Estimated by a model fitted to DFT

formula	space group	system	theory	remark	result
α-quartz SiO2	P3221	Ag at a Si site next to Hf in place of one Si atom	ML-estimated HSE06	-	defect-pair binding energy for Ag_Si(0) + Hf_Si(0) → Ag_Si–Hf_Si(0) 0.78 eV
SiC	P63mc	interstitial Ti in the +4 charge state, 4H	ML-estimated r2SCAN	-	hopping barrier for long-range diffusion 2.54 eV
molybdenite (MoS2)	P63/mmc	Hf at a Mo site paired with Si substituting for S	ML-predicted HSE06	-	neutral-state association energy 0.58 eV
monoclinic HfO2	-	one N atom in an interstitial position and La occupying one Hf site side by side	estimated HSE06	shallow levels aren't counted	transition level above valence band (+2/+1) 1.24 eV
c-BN	-	single Zr atom replacing B adjacent to F at an interstitial site	ML-estimated HSE06	-	binding energy associated with Zr_B(+1) + F_i(0) → Zr_B–F_i(+1) 1.28 eV
Hf0.5Zr0.5O2 in hafnia's polar orthorhombic form, with Hf and Zr in alternate (001) planes	-	tungsten at a hafnium site beside rhenium at a hafnium site	estimated HSE06	-	pair binding energy for a Fermi level at the host's own trapped hole's level -0.42 eV
zinc-blende ZnSe	-	mobile interstitial Nb carrying total charge +2	ML-estimated r2SCAN	-	diffusion barrier 1.42 eV
rutile SnO2	-	one Nb atom in place of a host Sn atom in the first coordination shell of a single Mn atom replacing Sn	surrogate HSE06	-	binding energy evaluated at the conduction band's bottom 0.83 eV
monoclinic ZrO2	-	Mo on Zr moving with a neighbouring V_Zr in the -2 charge state	ML-estimated r2SCAN	-	energy barrier for diffusion (excluding formation) 3.09 eV
bcc Mo	-	As_Mo–V_Mo pair	ML-r2SCAN	-	migration energy 1.56 eV
Sc2O3	-	Pt(i) with charge +2, bixbyite	estimated r2SCAN	-	migration barrier 1.79 eV
C	Fd-3m	vacancy-mediated bismuth diffusion, diamond-cubic, on C's site, paired with a vacancy of C, charge +1	ML-predicted r2SCAN	-	long-range migration barrier 11.42 eV
2H-WSe2	-	nearest-neighbour pair of a single Mn interstitial and P at a site normally held by Se	surrogate HSE06	-	energy lowering upon pairing, P_Se(-1) + Mn_i(+2) → P_Se–Mn_i(+1) 1.14 eV
GaAs	F-43m	P migration by the vacancy mechanism, zinc-blende, on As's site, paired with a vacancy of As, charge -2	estimated HSE06	-	diffusion barrier 2.81 eV
quartz-type GeO2	-	Cu_Ge-N_O pair	ML-predicted HSE06	-	binding energy with pair and constituents neutral 2.89 eV
crystalline InGaZnO4, with Ga and Zn ordered in rows	-	complex of Cd on the Zn sublattice and an extra F atom between lattice sites at nearest-neighbour separation	estimated HSE06	-	binding energy for all-neutral constituents 0.26 eV
zinc-blende AlAs	F-43m	vacancy on the Al sublattice in the first coordination shell of the Co interstitial	ML-predicted HSE06	-	binding energy (positive if they attract) (v_Al(-3) + Co_i(+1) → v_Al–Co_i(-2)) 1.96 eV
zinc-blende InP	-	nearest-neighbour configuration of Sr on the In sublattice and Ga occupying one P site	ML-estimated HSE06	shallow levels aren't counted	E(-1/-2) − E_VBM 1.25 eV
MgO	Fm-3m	nearest-neighbour configuration of In substituting for Mg and Te on the O sublattice	ML-HSE06	-	association energy for In_Mg(+1) + Te_O(+1) → In_Mg–Te_O(+2) -0.34 eV
θ-Al2O3	-	Cl on the O site next to Zr at an Al site	ML-predicted HSE06	-	energy released by the reaction Cl_O(+1) + Zr_Al(-1) → Cl_O–Zr_Al(0) 1.27 eV
β-Si3N4	-	Ga_Si substitutional defect immediately neighbouring P occupying one Si site	ML-HSE06	-	fixed-charge binding energy (q = -2) -0.29 eV
anatase TiO2	-	single Ti interstitial in the first coordination shell of the Cl_i defect	ML-predicted HSE06	shallow levels aren't counted	+5/+4 level below the conduction band minimum 1.18 eV
zinc-blende ZnS	-	La on Zn's site next to interstitial Cu	ML-predicted HSE06	-	complex binding energy, La_Zn(+1) + Cu_i(-1) → La_Zn–Cu_i(0) 0.82 eV
alpha-GaN	-	nearest-neighbor pair of a F_i interstitial and a Cu_Ga substitution	estimated HSE06	shallow levels aren't counted	position of the +1/0 level above the VBM 0.17 eV